Machine-learning estimates, not calculations

With estimated HSE, we obtain for a Nb-for-C substitution paired with a Sc-for-Si substitution (Nb_C–Sc_Si) in 3C-carborundum (space group F-43m) a binding energy (positive if they attract) (Nb_C(+1) + Sc_Si(0) → Nb_C–Sc_Si(+1)) of 1.42 eV.

With ML-estimated HSE, we obtain for O on Si's site next to interstitial Li in diamond cubic Si (space group Fd-3m) a binding energy (positive if they attract) (Fermi level at mid-gap) of 0.88 eV.

With ML-estimated HSE, we obtain for a Sc-for-Hf substitution paired with a Se-for-O substitution (Sc_Hf–Se_O) in monoclinic hafnium dioxide (space group P2_1/c) a binding energy (positive if they attract) (Sc_Hf(-1) + Se_O(+2) → Sc_Hf–Se_O(+1)) of 1.01 eV.

With estimated HSE, we obtain for Ge on Mo's site next to a vacancy of S in 2H-MoS2 (space group P63/mmc) a binding energy (positive if they attract) (Fermi level at the valence band's top) of 0.67 eV.

With ML-HSE, we obtain for Al on Hf's site next to C on O's site in HfSiO4 (space group I41/amd) a binding energy (positive if they attract) (Al_Hf(-1) + C_O(0) → Al_Hf–C_O(-1)) of 0.58 eV.

With ML-HSE, we obtain for a P-for-Si substitution paired with a Pd-for-Si substitution (P_Si–Pd_Si) in zinc-blende Si0.5Ge0.5 (space group F-43m) (ordered arrangement of the alloy atoms) a binding energy (positive if they attract) (P_Si(+1) + Pd_Si(0) → P_Si–Pd_Si(+1)) of 0.14 eV.

Calculations on a Ge-for-Si substitution paired with antisite N on the Si sublattice (Ge_Si–N_Si) in beta-trisilicon tetranitride with surrogate HSE yield a binding energy (positive if they attract) (Ge_Si(0) + N_Si(-1) → Ge_Si–N_Si(-1)) of 0.27 eV.

Calculations on interstitial Li next to interstitial N in α-Al2O3 (space group R-3c) with ML-HSE yield a binding energy (positive if they attract) (Li_i(+1) + N_i(+3) → Li_i–N_i(+4)) of -0.69 eV.

With surrogate HSE, we obtain for Al on In's site next to Cd on In's site in zinc-blende InP (space group F-43m) a binding energy (positive if they attract) (Al_In(0) + Cd_In(-1) → Al_In–Cd_In(-1)) of 0.01 eV.

Calculations on Hf on Si's site next to Si on O's site in α-quartz SiO2 (space group P3221) with surrogate HSE yield a binding energy (positive if they attract) (Hf_Si(0) + Si_O(-2) → Hf_Si–Si_O(-2)) of 1.01 eV.

Calculations on a Ge-for-Zr substitution paired with a P-for-Zr substitution (Ge_Zr–P_Zr) in ordered Hf0.5Zr0.5O2 (space group Pc) (ordered arrangement of the alloy atoms) with ML-HSE yield a binding energy (positive if they attract) (Ge_Zr(0) + P_Zr(+1) → Ge_Zr–P_Zr(+1)) of 0.61 eV.

Calculations on a Ba-for-Zr substitution paired with a Ge-for-Zr substitution (Ba_Zr–Ge_Zr) in monoclinic zirconium oxide with estimated HSE yield a binding energy (positive if they attract) (Fermi level at mid-gap) of 0.92 eV.

Calculations on Si on In's site next to interstitial Cr in bixbyite In2O3 (space group Ia-3) with surrogate HSE yield a binding energy (positive if they attract) (Si_In(+1) + Cr_i(0) → Si_In–Cr_i(+1)) of 0.84 eV.

Calculations on Ca on Al's site next to Na on Al's site in wurtzite AlN (space group P63mc) with ML-HSE yield a binding energy (positive if they attract) (Ca_Al(-1) + Na_Al(0) → Ca_Al–Na_Al(-1)) of 0.42 eV.

Calculations on a N-for-O substitution paired with an interstitial K atom (N_O–K_i) in anatase titania with ML-predicted HSE yield a binding energy (positive if they attract) (between neutral defects) of 2.02 eV.

With ML-predicted HSE, we obtain for an Al-for-Zn substitution paired with a C-for-S substitution (Al_Zn–C_S) in zinc-blende ZnS (space group F-43m) a binding energy (positive if they attract) (Fermi level at the conduction band's bottom) of 1.51 eV.

Calculations on As on O's site next to Re on Si's site in Si2N2O (space group Cmc21) with ML-estimated HSE yield a binding energy (positive if they attract) (As_O(-1) + Re_Si(0) → As_O–Re_Si(-1)) of 1.01 eV.

With surrogate HSE, we obtain for Ga on C's site next to N on C's site in C (space group Fd-3m) a binding energy (positive if they attract) (Ga_C(-1) + N_C(+1) → Ga_C–N_C(0)) of 3.02 eV.

Calculations on Na on La's site next to a vacancy of La in rhombohedral LaAlO3 (space group R-3c) with ML-predicted HSE yield a binding energy (positive if they attract) (Fermi level at the conduction band's bottom) of -0.85 eV.

With surrogate HSE, we obtain for an interstitial Cl atom paired with an interstitial N atom (Cl_i–N_i) in rutile germanium oxide a binding energy (positive if they attract) (Cl_i(+1) + N_i(+3) → Cl_i–N_i(+4)) of -0.21 eV.

With estimated HSE, we obtain for a Mg-for-Sn substitution paired with an interstitial Cu atom (Mg_Sn–Cu_i) in α-stannous oxide (space group P4/nmm) a binding energy (positive if they attract) (Mg_Sn(-2) + Cu_i(+1) → Mg_Sn–Cu_i(-1)) of 0.82 eV.

Calculations on a La-for-Ga substitution paired with a missing Ga atom (La_Ga–V_Ga) in gallium(III) nitride with ML-HSE yield a binding energy (positive if they attract) (La_Ga(0) + v_Ga(+1) → La_Ga–v_Ga(+1)) of 1.52 eV.

Calculations on Ga on Sb's site next to N on Sb's site in zinc-blende GaSb (space group F-43m) with ML-predicted HSE yield a binding energy (positive if they attract) (Ga_Sb(0) + N_Sb(0) → Ga_Sb–N_Sb(0)) of 0.24 eV.

Calculations on a missing Ga atom paired with an interstitial vanadium atom in gallium(III) arsenide with ML-HSE yield a binding energy (positive if they attract) (v_Ga(-1) + vanadium_i(+1) → v_Ga–vanadium_i(0)) of 2.21 eV.